Machine-learning estimates, not calculations

ML-estimated r2SCAN+rVV10 predicts that cubic MgAu(100)/hexagonal Nb$_3$S$_4$(11$\bar{2}$0) has a work of separation W$_{sep}$ of 1.24 J/m2.
ML-estimated r2SCAN+rVV10 gives cubic barium oxide (100)/rhombohedral La$_4$Ti$_3$O$_{12}$(10$\bar{1}$4) a work of separation W$_{sep}$ of 0.84 J/m2.
ML-estimated r2SCAN+rVV10 gives tetragonal ruthenium dioxide (101)/orthorhombic Ru$_4$Si$_3$(010) a work of separation W$_{sep}$ of 2.61 J/m2.
ML-estimated r2SCAN+rVV10 predicts that tetragonal platinum manganese (110)/cubic Cu$_3$Au(110) has a work of separation W$_{sep}$ of 3.09 J/m2.
ML-estimated r2SCAN+rVV10 gives lead(001) bonded to titanium carbide (001) (remark: this method has passed no lab check, and failed one on pairs that react) a work of separation W$_{sep}$ of 1.03 J/m2.
ML-estimated r2SCAN+rVV10 predicts that cubic triiron aluminide (100)/orthorhombic LiC(011) (remark: this method failed a lab check: work of separation) has a work of separation W$_{sep}$ of 1.95 J/m2.
ML-estimated r2SCAN+rVV10 gives Cmcm AgCuS(010) on I-42d CuGaTe2(110) a work of separation W$_{sep}$ of 0.42 J/m2.
ML-estimated r2SCAN+rVV10 gives cubic niobium carbide (100)/tetragonal Zr$_3$GeO$_8$(001) (remark: this method failed a lab check: work of separation) a work of separation W$_{sep}$ of 1.48 J/m2.
ML-estimated r2SCAN+rVV10 predicts that P4mm BaTiO3(110) on Pnma CaSnO3(010) has a work of separation W$_{sep}$ of 1.5 J/m2.
ML-estimated r2SCAN+rVV10 predicts that cubic NbRh$_3$(111)/tetragonal lanthanum copper oxysulfide (001) (remark: this method failed a lab check: work of separation) has a work of separation W$_{sep}$ of 2.13 J/m2.
ML-estimated r2SCAN+rVV10 predicts that hexagonal tantalum diboride (0001)/orthorhombic nickel monosilicide (001) has a work of separation W$_{sep}$ of 4.37 J/m2.
ML-estimated r2SCAN+rVV10 predicts that monoclinic niobium diarsenide (20$\bar{1}$)/tetragonal HfSiS(001) has a work of separation W$_{sep}$ of 0.87 J/m2.
ML-estimated r2SCAN+rVV10 gives Fm-3m ScSe(100) on Im-3m Cs(100) a work of separation W$_{sep}$ of 0.38 J/m2.
ML-estimated r2SCAN+rVV10 gives α-Al(111) on top of orthorhombic Ag₂BaSnSe₄(010) (remark: this method failed a lab check: work of separation) a work of separation W$_{sep}$ of 0.81 J/m2.
ML-estimated r2SCAN+rVV10 gives cubic ruthenium aluminide (100)/tetragonal zinc tin arsenide (100) (remark: this method failed a lab check: work of separation) a work of separation W$_{sep}$ of 4.09 J/m2.
ML-estimated r2SCAN+rVV10 predicts that cubic MgPd(110)/cubic zirconia(111) (remark: this method failed a lab check: work of separation) has a work of separation W$_{sep}$ of 1.08 J/m2.
ML-estimated r2SCAN+rVV10 gives cadmium(0001) bonded to nickel monosilicide (111) (remark: this method has passed no lab check, and failed one on pairs that react) a work of separation W$_{sep}$ of 1.6 J/m2.
ML-estimated r2SCAN+rVV10 gives cubic YNi$_2$(111)/cubic YZn(111) a work of separation W$_{sep}$ of 3.34 J/m2.
ML-estimated r2SCAN+rVV10 predicts that cubic ErMg(111)/cubic gallium phosphide (110) (remark: this method failed a lab check: work of separation) has a work of separation W$_{sep}$ of 2.33 J/m2.
ML-estimated r2SCAN+rVV10 gives cubic Co$_2$MnSi(111)/rhombohedral Ba$_3$Nb$_2$O$_8$(0001) (remark: this method failed a lab check: work of separation) a work of separation W$_{sep}$ of 0.59 J/m2.
ML-estimated r2SCAN+rVV10 gives silver(001) bonded to strontium molybdate (112) (remark: this method failed a lab check: a work of adhesion's change between two substrates) a work of separation W$_{sep}$ of 0.62 J/m2.
ML-estimated r2SCAN+rVV10 gives cubic lanthanum tristannide (100)/cubic magnesium indium sulfide (100) (remark: this method failed a lab check: work of separation) a work of separation W$_{sep}$ of 1.33 J/m2.
ML-estimated r2SCAN+rVV10 predicts that cubic SrPd$_2$(110)/monoclinic Pd$_7$Se$_2$(001) has a work of separation W$_{sep}$ of 2.57 J/m2.
ML-estimated r2SCAN+rVV10 gives hexagonal Nb$_4$AlC$_3$(0001)/rhombohedral LaCuO$_3$(01$\bar{1}$2) a work of separation W$_{sep}$ of 7.12 J/m2.